Estimated by a model fitted to DFT

We ran estimated r²SCAN+rVV10 on Fm3̄m AgBr(100) grown on Pm3̄m UO₃(100) and found that its work of interfacial separation is 0.47 J/m².